Approximate values from a learned model:

With ML-r2SCAN+rVV10, we obtain for W-K-Hf-O glass (cation ratio W:K:Hf = 73:14:13) (remark: a learned potential made the glass) a density of 5.56 g/cm³.

Calculations on K5Rb10Np3O15 [C2/m] with ML-r2SCAN+rVV10 (remark: without LO-TO splitting) yield a highest zone-center phonon of 615 cm⁻¹.

Calculations on Sr2PtGe [P21/m] with ML-r²SCAN yield a shear modulus of 19.3 GPa.

With ML-r2SCAN+rVV10, we obtain for hexagonal CdS(10-10) on top of Sr4P2O(101) (remark: this method failed a lab check) a work of separation of 1.15 J/m².

With ML-r²SCAN, we obtain for Ni3Pd [Imm2] a plasma frequency of 5.99 eV.

With ML-r²SCAN, we obtain for the Au8Si(100) surface [I4/mmm] a surface energy of 0.85 J/m².

Calculations on BaScLuO4 [C2] with ML-r²SCAN yield an electronic permittivity by r2SCAN of 4.11.

With ML-r²SCAN, we obtain for the Cu–Zn exchange defect in ZnCuP2O7 [P2_1/c] (charge: 0) an energy to exchange two nearby atoms of 0.61 eV.